Provenance: each value below was estimated by a machine-learned model emulating the named method, and none was calculated or measured. Some random noise has been added.

For the N–P complex (Nᵢ–P_{C}) in cubic diamond (carbon), we find the ML-predicted HSE06 complex binding energy (neutral pair from neutral constituents, positive = bound) to be about 3.63 eV.
For the Bi–C complex (Bi(Ge)–C(O)) in α-quartz germanium(IV) oxide, the association energy (neutral defects, positive means attraction) expected from ML-predicted HSE06 is 4.1 eV.
Evaluating the binding energy (positive if they attract) (between neutral defects) for the (Au_{i}–Zr_{Si}) defect complex in β-Si3N4 (No. 176) with ML-predicted HSE06 gives 0.7 eV.
Question: For a complex of a hydrogen-on-tellurium substitution and an antimony-on-tellurium substitution in cubic CdTe, what is the association energy (neutral pair from neutral constituents, energy released on pairing) in ML-predicted HSE06? Answer: 0.7 eV.
Density functional theory with ML-predicted HSE06 puts the complex binding energy (neutral defects, positive if bound) for the nickel-ruthenium pair (Ni$_{\mathrm{i}}$–Ru$_{\mathrm{i}}$) in fluorite CaF$_2$ at about 0.69 eV.
Next is the P-Pt pair (P_{N}–Pt_{i}) in alpha-GaN, where ML-predicted HSE06 puts the binding energy (positive if they attract) (between neutral defects) at 1.22 eV.
For Ti on Be's site next to interstitial Pd in wurtzite BeO (P63mc), we find the ML-predicted HSE06 association energy (positive if bound) for neutral pair from neutral constituents to be 2.0 eV.
Evaluating the complex binding energy (neutral defects, positive = bound) for the complex formed by nickel at an interstitial site and selenium substituting for carbon in 3C-CSi (#216) with ML-predicted HSE06 gives about 0.3 eV.
The ML-predicted HSE06 number for the complex binding energy for neutral defects (positive means attraction) of the Zr–Zr complex (Zr_Zn–Zr_i) in cubic ZnS is about 1.3 eV.
Based on ML-predicted HSE06, the E_bind for neutral defects (positive means attraction) for the N–Sc complex (N_O–Sc_i) in beta-gallium(III) oxide (C2/m, No. 12) is estimated at about 2.8 eV.
Result for the Cd$_{\mathrm{B}}$-H$_{\mathrm{i}}$ complex in cubic boron arsenide (F$\bar{4}$3m), ML-predicted HSE06 level, binding energy (positive if they attract) (between neutral defects): 1.77 eV.
Note that the ML-predicted HSE06 binding energy (positive if they attract) (between neutral defects) for a substitutional Ti impurity at the Ge site next to a Ge vacancy in rutile GeO2 is 0.7 eV.
Evaluating the complex binding energy (positive if bound) for neutral defects for a vacancy of Zr next to Hf on Zr's site in ZrSiO4 (I41/amd) with ML-predicted HSE06 gives about -0.5 eV.
We report the ML-predicted HSE06 binding energy (positive if they attract) (between neutral defects) for a pair made of the S vacancy and a C substitutional on Mo in molybdenite (MoS2) (P63/mmc) as about 1.8 eV.
We report the ML-predicted HSE06 pair binding energy (energy of the isolated neutral defects minus that of the neutral pair) for the first-neighbour pair formed by a single bromine atom replacing Se and substitutional silver on the W site in 1L WSe$_{2}$ as 2.5 eV.
